Neural-network predictions for possibly hypothetical materials:

[ML-r²SCAN+rVV10] Ta(110)/MoSi-ended Mo5Si3(110) (W5Si3 structure) (remark: this method failed a lab check): W_sep = 4.86 J/m^2
[ML-r²SCAN+rVV10] Cu3Au(111)/HfSi(210) (FeB structure) (remark: this method failed a lab check): W_sep = 2.84 J/m^2
[ML-r²SCAN+rVV10] CuPd(110) on Ta2O5(111) (B-type pentoxide structure) (remark: this method failed a lab check): W_sep = 1.06 J/m^2
[ML-r²SCAN+rVV10] K(110) on LiF(001) (rock salt structure) (remark: this method failed a lab check): W_sep = 0.19 J/m^2
[ML-r²SCAN+rVV10] Ba(110)/YF3(010) (β-YF3 structure) (remark: this method failed a lab check): W_sep = 0.48 J/m^2
[ML-r²SCAN+rVV10] Rh(001)/BaO(001) (rock salt structure) (remark: this method failed a lab check): W_sep = 1.28 J/m^2
[ML-r²SCAN+rVV10] Mo(110)/B-ended W2B(001) (CuAl2 structure) (remark: this method failed a lab check): W_sep = 5.43 J/m^2
[ML-r²SCAN+rVV10] Al3Sc(111)/Sr-ended SrHfO3(010) (orthorhombic perovskite structure) (remark: this method failed a lab check): W_sep = 1.03 J/m^2
[ML-r²SCAN+rVV10] Au(001)/LaScO3(010) (orthorhombic perovskite structure) (remark: this method failed a lab check): W_sep = 1.13 J/m^2
[ML-r²SCAN+rVV10] CuZn(110)/SnO2(110) (rutile structure) (remark: this method failed a lab check): W_sep = 1.53 J/m^2
[ML-r²SCAN+rVV10] Cu(111)/SrVO3(110) (cubic perovskite structure) (remark: this method failed a lab check): W_sep = 1.00 J/m^2
[ML-r²SCAN+rVV10] Cu(111) on Pd-ended PdCoO2(0001) (delafossite structure) (remark: this method failed a lab check): W_sep = 4.15 J/m^2
[ML-r²SCAN+rVV10] Co(0001)/S-ended Ti2SC(0001) (211 MAX structure) (remark: this method failed a lab check): W_sep = 2.41 J/m^2
[ML-r²SCAN+rVV10] Pt(001)/B-ended AlB2(10−14) (aluminium diboride structure) (remark: this method failed a lab check): W_sep = 4.50 J/m^2
[ML-r²SCAN+rVV10] Pb(001)/La2O3(0001) (A-type sesquioxide structure) (remark: this method failed a lab check): W_sep = 0.41 J/m^2
[ML-r²SCAN+rVV10] Al3Sc(111)/HfO2(001) (baddeleyite structure) (remark: this method failed a lab check): W_sep = 1.46 J/m^2